Machine-learning estimates, not calculations

With ML-estimated r²SCAN+rVV10, we obtain for a hexagonal Zr₅Si₃(101̄1)/rhombohedral TlBiS₂(101̄4) stack (remark: this method failed a lab check: work of separation) a separation work of 2.76 J/m2.